{"formula": "RbMn2Ag3Cl8", "sg": "P21/c", "xc": "ML-r2SCAN+U", "hole effective mass mp* [m₀]": 5.1}
{"formula": "MoIr5Pt3", "sg": "Imm2", "xc": "ML-PBEsol", "bulk modulus [GPa]": 342}